Approximate values from a learned model.

With ML-r²SCAN+rVV10 with HSE06 band edges, we obtain for F-43m ZnS(110) on R-3m B6O(10-11) a ΔEv (film relative to the substrate) of -0.98 eV. With ML-HSE06 hybrid DFT, we obtain for ScTaO4(001) in Cmce (from the bulk band edges) an E_vac − E_VBM of 7.34 eV.